# Properties predicted by machine learning for possibly hypothetical materials

formula, symmetry, functional, reflectance at 650 nm [%]
La4Pt2Ag, R-3m, ML-r²SCAN, 62.1